- Al0.1875Ga0.8125N/In0.1875Ga0.8125N on GaN(0001): ML-HSE06+SOC (remark: this method failed a lab check) valence band offset Ev(first layer) − Ev(second layer) -0.37 eV
- Al0.25Ga0.75As0.5625Sb0.4375/Al0.125In0.875P, (001) orientation, at the in-plane lattice constant of In0.25Al0.75As: ML-HSE06+SOC (remark: this method failed a lab check) valence band offset Ev(first layer) − Ev(second layer) 0.84 eV
- Ga0.375In0.625As/Al0.375In0.625As, (110) orientation, at the in-plane lattice constant of AlAs0.1875Sb0.8125: ML-HSE06+SOC (remark: this method failed a lab check) valence band offset Ev(first layer) − Ev(second layer) 0.19 eV
- AlSb0.625As0.375/AlAs0.3125P0.5625Sb0.125, (110) orientation, at the in-plane lattice constant of InP: ML-HSE06+SOC (remark: this method failed a lab check) valence band offset Ev(first layer) − Ev(second layer) 0.47 eV
- Ga0.375Al0.625Sb/In0.4375Al0.5625As0.25Sb0.75, (001) orientation, at the in-plane lattice constant of In0.875Al0.125As: ML-HSE06+SOC (remark: this method failed a lab check) valence band offset Ev(first layer) − Ev(second layer) 0.04 eV
- GaAs/Ga0.75In0.25P, (001) orientation, at the in-plane lattice constant of GaP: ML-HSE06+SOC (remark: this method failed a lab check) valence band offset Ev(first layer) − Ev(second layer) 0.59 eV
- Al0.25In0.75P/Ga0.4375Al0.5625As, (001) orientation, at the in-plane lattice constant of GaAs: ML-HSE06+SOC (remark: this method failed a lab check) valence band offset Ev(first layer) − Ev(second layer) -0.21 eV
- GaSb/In0.9375Ga0.0625As0.625P0.375, (001) orientation, at the in-plane lattice constant of GaSb: ML-HSE06+SOC (remark: this method failed a lab check) valence band offset Ev(first layer) − Ev(second layer) 0.61 eV
- Al0.125In0.875P/In0.5Al0.5As0.875Sb0.125, (001) orientation, at the in-plane lattice constant of InP: ML-HSE06+SOC (remark: this method failed a lab check) valence band offset Ev(first layer) − Ev(second layer) -0.42 eV
- AlAs/In0.25Al0.6875Ga0.0625As, (110) orientation, at the in-plane lattice constant of GaAs: ML-HSE06+SOC (remark: this method failed a lab check) valence band offset Ev(first layer) − Ev(second layer) -0.31 eV
- GaSb/In0.5625Ga0.4375As0.5Sb0.5, (110) orientation, at the in-plane lattice constant of GaSb: ML-HSE06+SOC (remark: this method failed a lab check) valence band offset Ev(first layer) − Ev(second layer) 0.24 eV
- Al0.1875In0.8125P/Ga0.9375Al0.0625Sb, (001) orientation, at the in-plane lattice constant of InP: ML-HSE06+SOC (remark: this method failed a lab check) valence band offset Ev(first layer) − Ev(second layer) -1.29 eV
- Zn0.9375Hg0.0625Se/AlP, (001) orientation, at the in-plane lattice constant of GaAs: ML-HSE06+SOC (remark: this method failed a lab check) valence band offset Ev(first layer) − Ev(second layer) 0.02 eV
- In0.0625Ga0.9375P/Si0.15625Ge0.84375 on Ge(001): ML-HSE06+SOC (remark: this method failed a lab check) valence band offset Ev(first layer) − Ev(second layer) -0.67 eV
- GaP/In0.5Ga0.5As0.1875P0.8125 on GaAs(001): ML-HSE06+SOC (remark: this method failed a lab check) valence band offset Ev(first layer) − Ev(second layer) 0.04 eV
- Ga0.25Al0.75As/Ga0.5625Al0.4375As, (001) orientation, at the in-plane lattice constant of ZnSe: ML-HSE06+SOC (remark: this method failed a lab check) valence band offset Ev(first layer) − Ev(second layer) -0.18 eV
- Ga0.625In0.375Sb/In0.3125Al0.6875As0.875Sb0.125, (001) orientation, at the in-plane lattice constant of InP: ML-HSE06+SOC (remark: this method failed a lab check) valence band offset Ev(first layer) − Ev(second layer) 1.17 eV
- In0.5Ga0.5P0.4375Sb0.5625/AlSb, (110) orientation, at the in-plane lattice constant of InAs: ML-HSE06+SOC (remark: this method failed a lab check) valence band offset Ev(first layer) − Ev(second layer) 0.08 eV
- ZnTe/Cd0.25Mg0.75S0.1875Te0.8125, (001) orientation, at the in-plane lattice constant of Zn0.125Cd0.875Te: ML-HSE06+SOC (remark: this method failed a lab check) valence band offset Ev(first layer) − Ev(second layer) 0.69 eV
- Ge/Al0.625Ga0.375As0.8125P0.1875, (001) orientation, at the in-plane lattice constant of Si0.6875Ge0.3125: ML-HSE06+SOC (remark: this method failed a lab check) valence band offset Ev(first layer) − Ev(second layer) 1.09 eV
- ZnSe/In0.1875Ga0.8125P on Al0.5Ga0.5As(001): ML-HSE06+SOC (remark: this method failed a lab check) valence band offset Ev(first layer) − Ev(second layer) -0.52 eV
- In0.1875Al0.125Ga0.6875As0.625P0.375/GaAs0.9375P0.0625 on GaAs(001): ML-HSE06+SOC (remark: this method failed a lab check) valence band offset Ev(first layer) − Ev(second layer) -0.18 eV
- Cd0.5625Zn0.4375Se/Ga0.6875Al0.3125As, (001) orientation, at the in-plane lattice constant of GaAs: ML-HSE06+SOC (remark: this method failed a lab check) valence band offset Ev(first layer) − Ev(second layer) -0.59 eV
- GaSb0.3125As0.6875/Al0.375In0.625As, (110) orientation, at the in-plane lattice constant of AlAs0.6875Sb0.3125: ML-HSE06+SOC (remark: this method failed a lab check) valence band offset Ev(first layer) − Ev(second layer) 0.41 eV